* amorphous Ga–In–Se (11 at.% Ga, 7 at.% In and 82 at.% Se): ML-r2SCAN with HSE06's shift (remark: a learned potential made the glass; this method failed a lab check) estimated E<sub>Tauc</sub> 1.30 eV
* GaP/AlAs, pseudomorphic on GaP(001): ML-HSE06+SOC (remark: this method failed a lab check) valence-band edge of GaP above that of AlAs -0.11 eV
* amorphous Sb–Se–S (39 at.% Sb, 30 at.% Se and 31 at.% S): ML-r2SCAN+rVV10 (remark: a learned potential made the glass) E<sub>form</sub> -0.19 eV per atom
* Sr<sub>2</sub>Sb<sub>2</sub>S<sub>6</sub> (P-3, #147), Sb–S exchange defect, charge: 0: ML-r2SCAN formation energy of a close antisite pair 2.32 eV